Estimates, from a fitted model

ML-estimated atomic volume [Å³]
ZrSe6I2, 29.7
Mn4Zn3HPO13, 10.57
Li4SnH32Se4O16, 9.95
Cs2LiGaAs2, 29.2
monoclinic Cs3InSb2 (P2_1/c), 46.0
Rb2Zn2Te3O12, 14.49
rhombohedral Mo4Y2Te8 (R-3), 25.6
ZnH2, 11.14